MoSe2 (0001) with a CdTe (110) overlayer
functional: ML-r2SCAN+rVV10 with HSE06 band edges
valence band offset ΔEv (positive if lower in MoSe2): -0.1 eV